Values estimated by a neural network for known or invented materials (not first-principles results)

[ML-r2SCAN+rVV10] vacancy-ordered double perovskite Cs2ZrCl6(111)/cubic BeS(111)A interface, fit 3 (remark: this method failed a lab check): ideal work of separation = 0.31 J m⁻²
[ML-r2SCAN+rVV10] cubic CeO2(110)/cubic BaSnO3(100) interface (remark: this method failed a lab check): ideal work of separation = 1.81 J m⁻²